These calculated values have been blurred a little, so none is exact

According to approximate r2SCAN, N(i)^+1 in ZnSe in F-43m (zinc-blende, unpaired electrons: 2) (remark: If the spin changes on the way, to 0 unpaired electrons, the barrier in r2SCAN could be as low as 0.99 eV; If the spin changes on the way, to 0 unpaired electrons, the barrier in HSE06 could be as low as 1.06 eV; In r2SCAN, in the smaller cell, this record's own spin lies at only 0.99 eV at the highest saddle of the path with 0 unpaired electrons) has a hopping barrier for long-range diffusion (in all three dimensions) of 1.1 eV.
According to approximate HSE06, C substituting N and migrating via a N vacancy, q = 0 in cubic BN has a diffusion barrier (in all three dimensions) of 7.54 eV.
According to approximate r2SCAN, indium migration by the interstitial mechanism in Si2N2O in Cmc21 (orthorhombic, charge +1) has a kinetic barrier to long-range diffusion (along [0 0 1]) of 0.87 eV.
At the approximate r2SCAN level, interstitial Fe in charge state +2 in quartz-type GeO2 (unpaired electrons: 4) shows a migration enthalpy (along [0 0 1]) of 0.04 eV.
According to approximate r2SCAN, In_i carrying total charge +3 in SiC in F-43m (3C) has a long-range migration barrier (in all three dimensions) of 3.82 eV.
At the approximate r2SCAN level, Ni migration by the interstitial mechanism in InP in F-43m (zinc-blende, charge +1, unpaired electrons: 1) shows an energy barrier for diffusion (excluding formation) (in all three dimensions) of 0.98 eV.
At the approximate r2SCAN level, Sr_Hf–V_Hf pair carrying total charge -6 in HfO2 (polar orthorhombic) shows a hopping barrier for long-range diffusion (along [0 0 1]) of 3.05 eV.
At the approximate r2SCAN level, S migration by the vacancy mechanism in La2O3 in P-3m1 (hexagonal, on O's site, paired with a vacancy of O, charge +2) shows a migration enthalpy (within the (0 0 1) plane) of 1.2 eV.